# Estimates from a network trained on simulations for real and hypothetical materials (not calculations)

With ML-DD-RSH-CAM, we obtain for an O-site vacancy in tetragonal Ca3Sc2O6 (I4/mmm, No. 139) (remark: further charges may be stable) a (+/0) charge transition level above the VBM of 4.67 eV.
Calculations on the interface between a-PrO1.29N0.14 and MoTe2 monolayer with ML-r2SCAN with hybrid band edges (remark: a learned potential made the glass; this method failed a lab check; 4f levels left out) yield a conduction band offset of the insulator with respect to the semiconductor of 2.54 eV.
With ML-r2SCAN+rVV10 with HSE06 band edges, we obtain for a vanadium dopant on an In site in orthorhombic In2CuGaSe5 (Cmc21, No. 36) (in the growth that favours it most) (remark: further charges may be stable) a formation energy with the Fermi level at midgap of 0.70 eV.
Calculations on ZrVIn4Ir2Rh2 (P4/mmm) with ML-r²SCAN yield a bulk modulus B of 166 GPa.
With ML-HSE06+SOC, we obtain for Al0.5625Ga0.4375As/GaP0.9375Sb0.0625 on Ge(110) (remark: this method failed a lab check) a valence band offset of the first layer with respect to the second layer of -0.15 eV.
Calculations on LiRu2O4 (Pnma) with ML-r²SCAN yield a predicted band gap of 0.00 eV.
Calculations on the Cu3Sn(001) (Pmmn)/NaHF2(01-12) (R-3m) interface with ML-r2SCAN+rVV10 with HSE06 band edges (remark: this method failed a lab check) yield an electron Schottky barrier of 3.50 eV.
Calculations on amorphous Zr0.1P0.16Se0.44S0.3 with ML-r2SCAN+rVV10 (remark: a learned potential made the glass) yield a formation energy relative to the pure elements of -0.30 eV per atom.
Calculations on Ac4Mo4O11 (Pbam) with ML-r2SCAN+rVV10 yield a predicted band gap of 0.03 eV.
Calculations on a (112)-oriented surface of tetragonal Sc14HfIn (P4/mmm, No. 123) with ML-r²SCAN yield a workfunction of 3.57 eV.
Calculations on orthorhombic LuFe (Pnma, No. 62) with ML-r2SCAN, from the Fermi surface yield a directionally averaged Drude plasma energy of 2.26 eV.
Calculations on the Nb5Si3(110) (I4/mcm)/LaYO3(100) (Pnma) interface with ML-r2SCAN+rVV10 with HSE06 band edges (remark: this method failed a lab check) yield an electron Schottky barrier of 2.18 eV.
Calculations on orthorhombic La8Ru4Ti4GeAsNi2N12 (Pmm2, No. 25) with ML-r²SCAN yield a shear modulus of 76 GPa.
With ML-r2SCAN+rVV10, we obtain for Pb(111) on VSi2(0001) (C40 structure) (remark: this method failed a lab check) an ideal work of separation of 1.41 J/m2.
Calculations on orthorhombic YNbCo2Sb2 (Pmn21, No. 31) with ML-r²SCAN yield an effective hole mass of 1.49 m₀.
With ML-HSE06+SOC, we obtain for the InGaAs (37.5% In)–GaAsP (68.75% P) heterointerface, (001) orientation, at the in-plane lattice constant of GaAs (remark: this method failed a lab check) a valence band offset of the first layer with respect to the second layer of 0.34 eV.
Calculations on the Pt3Si(10-1) (C2/m)/MgB9N(10-11) (R-3m) interface with ML-r2SCAN+rVV10 with HSE06 band edges (remark: this method failed a lab check) yield an electron Schottky barrier of 1.40 eV.
With ML-HSE06+SOC, we obtain for the ZnCdSe (31.25% Zn)–Zn0.0625Cd0.5625Mg0.375Se heterointerface, (001) orientation, at the in-plane lattice constant of Zn0.625Cd0.375Se (remark: this method failed a lab check) a conduction band offset of the second layer with respect to the first layer of 0.27 eV.
With ML-HSE06, we obtain for amorphous aluminum scandium oxynitride (Sc/(Al+Sc) = 0.15, N/(N+O) = 0.17) (remark: a learned potential made the glass) a predicted bandgap with tail states of 4.33 eV.
With ML-r2SCAN+rVV10 with HSE06 band edges, we obtain for P42/mnm ZnF2(100) on R-3m Ba2PCl(10-14) a valence band offset of the film with respect to the substrate of -4.45 eV.
Calculations on triclinic C7H10I2Nb2OTe (P-1, No. 2) with ML-r2SCAN+rVV10 yield an effective hole mass of 5.0 m₀.
Calculations on CoLu on top of a-ZrO2 with ML-r²SCAN (remark: a learned potential made the glass) yield a work of separation with slabs frozen at the interface geometry of 3.75 J/m2.
Calculations on amorphous Ge0.1Si0.37Sb0.04Se0.05S0.44 with ML-r2SCAN+D3 (remark: a learned potential made the glass) yield an energy of formation (E_form) of -0.33 eV per atom.
With ML-r2SCAN+rVV10, we obtain for amorphous In0.35Ga0.12Se0.44S0.09 (remark: a learned potential made the glass) a density of 5.43 g cm⁻³.